README: all listed values are machine-learned estimates of what the stated method would give and should not be cited as calculations or measurements. Some random noise has been added.

Estimated HSE06 puts the neutral binding energy (referenced to the two isolated neutral defects, positive if pairing is favoured) for AlAs (F-43m) containing N occupying one As site and Zn at a site normally held by Al as nearest neighbours at about 0.6 eV.
For one Nb atom in an interstitial position adjacent to Ru at an interstitial site in zircon, ZrSiO4, we find the estimated HSE06 pair dissociation energy (energy needed to split the neutral pair into isolated neutral defects) to be 0.8 eV.
We report the estimated HSE06 pair binding energy (energy of the isolated neutral defects minus that of the neutral pair) for a pair of adjacent defects in CdTe (F-43m) comprising the O interstitial and Si occupying one Te site as 2.37 eV.
The neutral-state binding energy that estimated HSE06 assigns to the 1NN complex of substitutional Be on the Ga site with a single Li interstitial in zinc-blende GaAs is about 1.5 eV.
